At the ML-r²SCAN level, monoclinic Sc3Cr2Co2Ni2Sn2Pd (space group Cm) shows a reflectance at a wavelength of 650 nm of 52.5 %.